Crystal; Space group; Functional; Shear modulus [GPa]
Tl2Ba4ScOsO6Cl6; I4/mmm; ML-r2SCAN+rVV10; 27.9